# Output of a DFT surrogate for possibly hypothetical materials

PtCuGa₄ in P4/mmm, no. 123 / ML-r2SCAN / bulk modulus B: 110 GPa
Al4Bi2O9 in Pbam / ML-r2SCAN / bulk modulus B: 118 GPa
Pa₂Co in P4/nmm, no. 129 / ML-r2SCAN / bulk modulus B: 127 GPa
LiAg₂SbSeO₃ in Pmn2₁, no. 31 / ML-r2SCAN / bulk modulus B: 58 GPa
Lu₃Al₇Ir₂ in R-3m, no. 166 / ML-r2SCAN / bulk modulus B: 117 GPa
Hf₅Fe₂ in C2/c, no. 15 / ML-r2SCAN / bulk modulus B: 121 GPa
Ra₆La₃Hf₄O₁₉ in Cmmm, no. 65 / ML-r2SCAN / bulk modulus B: 127 GPa
Sr₄La₈Mg₃Pd in P31m, no. 157 / ML-r2SCAN / bulk modulus B: 23.3 GPa